Learned estimates of DFT results for real and hypothetical materials

ML-r²SCAN+rVV10 run on glassy K2O–Nb2O5–WO3 (64.2 mol% K2O, 19.3 mol% Nb2O5, 16.5 mol% WO3) (remark: a learned potential made the glass) finished: formation energy = -2.36 eV/atom
ML-r²SCAN+rVV10 run on amorphous Hf37Al24Y22Zr17 oxynitride with 7% N (remark: a learned potential made the glass) finished: formation energy = -3.49 eV/atom